| Compound | Space group | Case | Method | Result |
|---|---|---|---|---|
| O$_{17}$H$_{15}$N$_{3}$ | P-1 | - | ML-HSE06 | predicted band gap with spin-orbit coupling 5.3 eV |
| Co$_{2}$Tl$_{3}$SbO$_{6}$ | C2/m | at 300 K | ML-r²SCAN+U | median free path (heat carriers) 7 nm |